Estimates, from a fitted model

For each compound: ML-estimated work function [eV]; ML-estimated thermal conductivity [W/(m K)]; ML-estimated bulk modulus B [gigapascals]; ML-estimated mean atomic volume [Å³ per atom]; ML-estimated Debye temperature [K]
CuI$_{13}$ (Fm$\bar{3}$c, cubic), 5.11 0.82 10.3 44.8 98
AgBaFSe, 4.59 1.24 53 22.2 230
S$_{2}$SbTeY, 5.15 1.14 36.9 27.0 210
CEu$_{2}$, 2.42 3.07 33.6 26.8 180
RhSe$_{6}$, 5.06 2.51 30.6 23.5 200
CsFe$_{2}$P$_{2}$, 1.55 4.31 48.5 21.1 330
BaC$_{10}$, 2.76 48.7 120 11.19 570
Ag$_{0.95}$Na$_{0.05}$RhSnS$_{4}$, 5.21 1.46 83 19.89 240
PbBi$_{1.8}$Sb$_{0.2}$O$_{4}$, 4.97 0.91 41.9 17.44 200
Tl4V2S11, 5.03 0.76 23.9 24.8 170
Be$_{2}$N, 4.40 54 179 7.16 1300
In$_{6}$Se$_{10}$Zn, 5.22 1.96 37.1 27.5 200
CaFe1.97Co0.03As2, 2.74 2.89 63 17.16 250
La$_{0.58}$Sr$_{0.42}$B$_{6}$, 2.60 45.7 171 10.13 830
Zn$_{0.12}$Fe$_{2}$Ni$_{0.88}$O$_{4}$, 5.24 7.9 185 10.35 540
LaB$_{5.7855}$Si$_{0.3045}$, 2.99 66 176 10.43 770
Pd$_{13}$Si$_{4}$, 4.77 12.4 180 14.06 310
TiC$_{0.49}$Ge$_{0.49}$, 4.07 32.1 179 13.25 600
MgNa$_{3}$O$_{4}$, 4.12 2.78 61 12.05 510
As$_{5}$Ba$_{5}$Cd$_{2}$F (Cmcm, orthorhombic), 3.20 0.88 42.7 29.2 210
Ga$_{6}$Te$_{2}$Zn, 4.59 3.35 44.7 24.6 230
La$_{0.15}$Ca$_{0.85}$B$_{6}$ (Pm$\bar{3}$m, cubic), 2.77 18.6 165 10.30 840
TiIn4Co2, 4.24 8.1 109 17.84 290
K0.3Cs0.7 (Im-3m), 2.00 24.2 2.31 102.0 48
La0.9Sr0.1B6, 2.64 80 171 10.32 750
La$_{0.6}$Mo$_{0.4}$S$_{6}$, 5.08 1.21 19.0 24.8 220
LaMn$_{2}$, 2.77 3.41 55 20.3 220
Cs2Se0.8S0.2I6, 5.01 0.387 12.0 43.1 100
CuLaP$_{2}$Se$_{6}$ (P$\bar{3}$1c, trigonal), 5.05 1.68 34.1 24.9 180
Br$_{2}$Cl$_{3}$Sb$_{3}$Te$_{2}$, 5.30 0.58 20.3 30.9 150
Rb6Sn2Ir3Br22, 5.22 0.434 13.2 32.6 120
B$_{0.1}$C$_{0.9}$ (Fd$\bar{3}$m, cubic), 5.12 526 392 6.00 1800